Formula & Space group & Theory & Remark & Result \\
\hline
amorphous Ni44B42P14 oxide & - & ML-r²SCAN+rVV10 & a learned potential made the glass & density 3.26 g cm⁻³ \\
Ca₂TiIr₄Si₃ & P4̄m2, no. 115 & ML-DFT (r2SCAN) & - & free-carrier plasma frequency 3.00 eV \\
cubic NbN(100)/rhombohedral Bi₃Se₄(0001) interface & - & ML-r²SCAN+rVV10 & this method failed a lab check & work of separation (WoS) 1.10 J m⁻² \\
samarium niobate & C2/c, no. 15 & ML-hybrid DFT (HSE06) & without LO-TO splitting & highest Γ-point phonon frequency 822 cm⁻¹ \\